To the reader: each result here is what a machine-learned model estimates the named functional would give, not a calculation or measurement. Some random noise has been added.

Note on HfSi2 on SiGe(001) with Bi on the Si sublattice at the interface (remark: an idealized interface): energy of segregation (dopant at the optimal interface site minus dopant in the semiconductor) with ML-r2SCAN is -1.56 eV.
Going by ML-HSE06, the binding energy (separated minus paired, all defects neutral) for Bi at a site normally held by Si with Cu substituting for Si as its nearest neighbour in 3C-SiC should be 1.91 eV.
For Al2O3 (R-3c) containing Sr substituting for Al and S on the O sublattice as nearest neighbours, the binding energy (cost of moving the two defects far apart, all species neutral) at the ML-HSE06 level of theory is about 0.63 eV.
Going by ML-r2SCAN+rVV10, the film-substrate work of separation (including relaxation, with the impurity remaining on the surface where it is more stable) for the Fe(110)/Sn-ended Zr2SnC(0001) (211 MAX structure) interface after the addition of 8.7 atoms of O per square nanometre (remark: this method has passed no lab check, and failed one on pairs that react) should be 0.9 J/m2.
Entry for a film of Sb(0001) on B-ended aluminium diboride-type ScB2(11-21) with Cr at a coverage of 1.17 ML at the interface (remark: not checked against measurements): ML-r2SCAN relaxed work of separation (impurity left on the energetically preferred surface) = 1.98 J/m².
System: Mg on the Si sublattice at the Si(001) face beneath a layer of amorphous Al2O3 (remark: an idealized interface; a learned potential made the glass); functional: ML-r2SCAN; dopant segregation energy (best interface site relative to the semiconductor interior, negative if the interface is preferred): -2.4 eV.
The ML-HSE06 data give the binding energy (drop in energy from two distant neutral defects to one neutral pair) for Si on the O sublattice and the Pd_i defect in adjacent positions in the β-Ga2O3 lattice as 3.9 eV.
For the pair binding energy (energy of the isolated neutral defects minus that of the neutral pair) for the nearest-neighbour configuration of the B interstitial and an extra Na atom between lattice sites in hexagonal La2O3, the ML-HSE06 value is 1.4 eV.
Our ML-r2SCAN estimate of the energy of segregation (dopant at the optimal interface site minus dopant in the semiconductor) for interstitial N at an interface site in the ScIr/Si(110) stack (remark: an idealized interface) is about -1.5 eV.
Method: ML-r2SCAN; property: interfacial work of separation; structure: Au(111) on rhombohedral trifluoride-type AlF3(11-20) with a sheet density of 5.1e14 B atoms per cm² trapped beneath the film (remark: not checked against measurements); value: 0.31 J/m².
The attachment energy (one extra neutral interstitial joining a neutral cluster, positive if bound) obtained with ML-HSE06 for Na at an interstitial site bound to a monovacancy with three C substituted in its first shell in silicon is about 4.49 eV.
Estimated work of adhesion (energy per area to part the interface into relaxed surfaces, leaving the impurity where the energy is lower) for the interface between In(101) and VN(001) (rock salt structure) containing 9.0 atoms/nm² of N (remark: not checked against measurements) (ML-r2SCAN): about 0.8 J/m².
For the defect-pair binding energy (all species neutral, positive for attraction) of the Co_Si substitutional defect as a nearest neighbour of F occupying one Si site in silicon, ML-HSE06 yields about 2.22 eV.
For the segregation energy of the YGa6 (relaxed from COD 1523759)/Si(001) interface with the Al interstitial (remark: an idealized interface), ML-r2SCAN yields about -2.1 eV.
Checked the ML-r2SCAN relaxed separation work for YTaO4(010) (M′-fergusonite structure) covered first with an amount of Cr equivalent to 0.21 ML and then with Ta(110) (remark: not checked against measurements) and got 0.9 J/m2.
Estimated binding energy (separated minus paired, all defects neutral) for the nearest-neighbour configuration of the B_i defect and Bi at a site normally held by O in GeO2 (P42/mnm) (ML-HSE06): -0.6 eV.
The ML-r2SCAN number for the interface segregation energy (referenced to the dopant inside the semiconductor, negative if the best interface site attracts it) of an interstitial Ni atom where Hf2Au meets Si(110) (remark: an idealized interface) is -1.8 eV.
